| formula | space group | system | functional | remark | result |
|---|---|---|---|---|---|
| Ag4BeSi2Te7 | #5 | - | ML-DFT (r2SCAN) | - | formation energy -0.14 eV/atom |
| amorphous Ga$_{40.2}$Si$_{4.5}$O$_{27.7}$N$_{27.7}$ | - | - | ML-r2SCAN+rVV10 | a learned potential made the glass | density 5.06 g/cm3 |
| BiN | Fm-3m | (100) surface | ML-DFT (r2SCAN) | - | valence band maximum below the vacuum level 3.90 eV |
| TaPt$_{3}$ contact on In$_{2}$AsP (001) | - | - | ML-DFT (r2SCAN) | - | interface energy E$_{int}$ 0.90 J m-2 |
| ZnPt$_{2}$Sr | R$\bar{3}$m, no. 166 | neutral vacant strontium site (Va$_\text{Sr}$), Sr-rich | ML-DFT (r2SCAN) | - | defect formation enthalpy ΔH$_{f}$ 3.25 eV |
| AgNa$_{5}$Cl$_{6}$ | C2/m, no. 12 | - | ML-DFT (r2SCAN) | - | average electron effective mass 0.45 m0 |
| AuIn$_{2}$ contact on Ga$_{2}$AsSb (001) | - | - | ML-DFT (r2SCAN) | - | interface energy E$_{int}$ 0.62 J m-2 |
| SrNdBi3O7 | P1 | (11-1) surface, from the bulk band edges | ML-hybrid DFT (HSE06) | 4f levels left out | valence band maximum below the vacuum level 5.36 eV |
| Al0.1875Ga0.8125P/Al0.5Ga0.5P on Al0.625Ga0.375P(110) | - | - | ML-HSE06+SOC | this method failed a lab check | valence band step from Al$_{0.5}$Ga$_{0.5}$P to Al$_{0.1875}$Ga$_{0.8125}$P 0.19 eV |
| Zr$_{2}$GeAl$_{3}$ | P6$_{3}$mc, no. 186 | - | ML-DFT (r2SCAN) | - | intrinsic resistivity at 300 K 31.6 μΩ·cm |
| Al$_{8}$ZnZr$_{2}$ | P4/mmm, no. 123 | - | ML-DFT (r2SCAN) | - | free-carrier plasma frequency 5.27 eV |
| amorphous Hf$_{14}$La$_{7.5}$Al$_{7.5}$Ti$_{6.8}$O$_{64.2}$ | - | - | ML-r2SCAN+rVV10 | a learned potential made the glass | ΔE$_{f}$ -3.59 eV/atom |
| ordered Ga$_{0.5}$Al$_{0.5}$PO$_{4}$ | P4bm, no. 100 | - | ML-hybrid DFT (HSE06) | - | estimated E$_{g}$ 6.56 eV |
| Ti$_{2}$HfMg$_{2}$CN$_{4}$ | R3m, no. 160 | - | ML-DFT (r2SCAN) | - | formation energy -1.44 eV/atom |
| Pca2$_{1}$ hafnium oxide (110) deposited on P4/nmm calcium hydride chloride (001) | - | - | ML-r2SCAN+rVV10 | this method failed a lab check | ideal work of separation 0.49 J m-2 |
| Mo$_{2}$InHfBa$_{2}$O$_{10}$ | Cmm2, no. 35 | - | ML-r2SCAN+U | - | estimated E$_{g}$ 1.05 eV |
| Zr6TcRuO16 | R3 | - | ML-DFT (r2SCAN) | without LO-TO splitting | highest optical phonon frequency at Γ 758 1/cm |
| Ba2BiVO6 | Cmc21 | - | ML-hybrid DFT (HSE06) | - | ion-clamped dielectric constant 3.50 |
| (011)-oriented NbAlO$_{4}$ surface | P2/c, no. 13 | - | ML-DFT (r2SCAN) | - | surface energy σ 1.24 J m-2 |
| CdY$_{2}$Se$_{4}$ | Imma, no. 74 | - | ML-r2SCAN+rVV10 and HSE06 | - | total (electronic + ionic) dielectric constant 14.7 |
| amorphous As20Ge15S65 | - | - | an ML model of a learned potential | - | density 2.66 g/cm3 |
| Ga$_{2}$Ni$_{9}$Sb | P4/mmm, no. 123 | - | ML-DFT (r2SCAN) | - | free-carrier plasma frequency 2.24 eV |
| Fm-3m Ca(111) on P31c Si3N4(10-10) | - | - | ML-r2SCAN+rVV10 | this method failed a lab check | ideal work of separation 3.18 J m-2 |
| Au$_{2}$InY$_{6}$Te$_{3}$ | C2/m, no. 12 | - | ML-r2SCAN+rVV10 | - | modulus of elasticity in shear 31.1 GPa |
| amorphous La$_{0.7}$B$_{0.3}$O$_{0.6}$P$_{0.6}$ deposited on gallium nitride | - | - | ML-r2SCAN with hybrid band edges | a learned potential made the glass; this method failed a lab check | conduction band step from GaN to La$_{0.7}$B$_{0.3}$O$_{0.6}$P$_{0.6}$ 0.94 eV |
| P42/mnm Ti2N(110) on P21/c As2Se3(010) | - | - | ML-r2SCAN+rVV10 | this method failed a lab check | ideal work of separation 3.80 J m-2 |
| Cu$_{3}$Co$_{4}$MgCa$_{2}$ | I4/mmm, no. 139 | - | ML-PBEsol+SOC | - | intrinsic resistivity at 300 K 14.9 μΩ·cm |
| EuK$_{4}$P$_{2}$S$_{8}$ | Ibam, no. 72 | - | ML-hybrid DFT (HSE06) | - | estimated E$_{g}$ 2.65 eV |
| Gd5Sn3O | I4/mcm | - | ML-DFT (r2SCAN) | - | free-carrier plasma frequency 1.50 eV |
| (001)-oriented ScKGeS$_{4}$ surface | P2$_{1}$, no. 4 | - | ML-DFT (r2SCAN) | - | valence band maximum below the vacuum level 4.22 eV |
| MgNa$_{2}$F$_{4}$ | Pbam, no. 55 | - | ML-DFT (r2SCAN) | - | average electron effective mass 0.57 m0 |
| amorphous Si$_{32.2}$Mg$_{3.4}$Ti$_{2.3}$O$_{41.6}$N$_{20.5}$ | - | - | ML-DFT (r2SCAN) | a learned potential made the glass | estimated energy gap including band tails 2.19 eV |